Surrogate-model predictions

- monoclinic ZrO₂, Siᵢ diffusion, net charge 0: ML-estimated DFT (r2SCAN) migration barrier 2.38 eV
- HfO2 [P21/c], Co migration by the interstitial mechanism, monoclinic, charge +1: ML-predicted hybrid DFT (HSE06) migration barrier 3.03 eV
- SiC [F-43m], In migration by the interstitial mechanism, 3C, charge +3: surrogate hybrid DFT (HSE06) migration barrier 3.09 eV
- BeO [P63mc], Ta migration by the interstitial mechanism, wurtzite, charge +1: surrogate DFT (r2SCAN) migration barrier 1.71 eV
- bixbyite Sc₂O₃, vacancy-assisted diffusion of substitutional C on O sites, net charge 0: surrogate DFT (r2SCAN) migration barrier 2.06 eV
- zinc-blende BAs, vacancy-assisted diffusion of substitutional Zr on B sites, net charge -4: ML-estimated DFT (r2SCAN) migration barrier 3.83 eV
- zircon-type ZrSiO₄, Asᵢ diffusion, net charge 0: ML-DFT (r2SCAN) migration barrier 0.48 eV